{"compound": "CuZnGaSe3", "space_group": "Cm", "system": "Al on Zn's site", "method": "ML-DD-RSH-CAM", "remark": "further charges may be stable", "trap level Et − Ev (+/0) [eV]": 1.70}
{"compound": "Ag1 Ga1 S3 Zn1", "space_group": "C222_1", "system": "S self-interstitial", "method": "ML-HSE06", "remark": "further charges may be stable", "trap level Et − Ev (+/0) [eV]": 0.46}